# ML estimates for real and hypothetical materials (not simulated directly)

formula	space group	method	remark	result
non-crystalline InSiAsSe (atomic ratio In:Si:As:Se = 19:30:27:24)	-	ML-r2SCAN+rVV10	a learned potential made the glass	energy of formation -0.2 eV atom⁻¹
rhombohedral Cd2SnBr6 (0001) surface	R-3m	ML-r2SCAN+rVV10	-	ionization energy 6.5 eV